Machine-learning estimates, not calculations

c-Si, (Al_Si–N_i) defect complex | ML-HSE06 | pairing energy (isolated defects minus complex) for neutral pair from neutral constituents: 1.64 eV
3C-SiC (F-43m), (Te_C–Li_i) defect complex | ML-HSE06 | pairing energy (isolated defects minus complex) for neutral pair from neutral constituents: -0.71 eV
m-HfO2, (Fe_Hf–N_O) defect complex | surrogate HSE06 (remark: shallow levels aren't counted) | E(2-/3-) - E_VBM: 3.87 eV
θ-Al2O3, C_i diffusion, q=+4 | estimated r²SCAN | migration barrier: 1.69 eV
wurtzite AlN (P63mc), (Fe_i–Li_i) defect complex | ML-predicted HSE06 (remark: shallow levels aren't counted) | E(2+/1+) - E_VBM: 2.75 eV
ordered Hf0.5Zr0.5O2 (Pc), (Hf_O–H_i) defect complex, long-range-ordered alloy | ML-predicted HSE06 | pairing energy (isolated defects minus complex) for E_F = E_v + E_g/2: -0.08 eV
HfSiO4 (I41/amd), Ga on Si's site next to interstitial F | estimated HSE06 | pairing energy (isolated defects minus complex) for neutral pair from neutral constituents: 1.23 eV